Output of a DFT surrogate for known or invented materials:

Task: estimate the ML-PBEsol result for orthorhombic SrY3Ge4 (space group Pmmn).
Answer: bulk modulus 71 GPa

Q: What does ML-r²SCAN give for orthorhombic Gd2BiScS6 (space group Ibca)?
A: The bulk modulus is 68 GPa.

Task: estimate the ML-r2SCAN+U result for Gd3YCr6O16 (space group P-4m2).
Answer: bulk modulus 201 GPa

Task: estimate the ML-r²SCAN result for RbB3O5 (space group C2/c).
Answer: bulk modulus 59 GPa

Q: What does ML-r²SCAN give for tetragonal Li10Ca9La6Rh4Au16Te15 (space group P4/mmm)?
A: The bulk modulus is 58 GPa.

Q: What does ML-r2SCAN+rVV10 give for triclinic ordered K2GeTe0.25Se1.25S2.5 (space group P1)?
A: The bulk modulus is 18.0 GPa.

Task: estimate the ML-r²SCAN result for tetragonal SrHo2Al2O7 (space group I4/mmm).
Answer: bulk modulus 195 GPa

Task: estimate the ML-r²SCAN result for tetragonal Zr3Ag2Zn2 (space group I4/mmm).
Answer: bulk modulus 112 GPa

Task: estimate the ML-PBEsol result for orthorhombic LaRu2SiN (space group Cmcm).
Answer: bulk modulus 194 GPa

Task: estimate the ML-r²SCAN result for Sr2Ta2O7 (space group P21/c).
Answer: bulk modulus 124 GPa

Q: What does ML-r2SCAN+rVV10 give for monoclinic AgInZrTe4 (space group C2)?
A: The bulk modulus is 29.7 GPa.

Task: estimate the ML-r²SCAN result for tetragonal SnSe (space group P42/nmc).
Answer: bulk modulus 25.9 GPa

Q: What does ML-r²SCAN give for monoclinic La2ON (space group P2/m)?
A: The bulk modulus is 125 GPa.

Q: What does ML-r²SCAN give for rhombohedral Ca2Ga3Fe3Co2Ir (space group R3m)?
A: The bulk modulus is 88 GPa.

Q: What does ML-r²SCAN give for SrGa2GeN (space group P4/mmm)?
A: The bulk modulus is 80 GPa.

Task: estimate the ML-r²SCAN result for orthorhombic PrB (space group Cmcm).
Answer: bulk modulus 53 GPa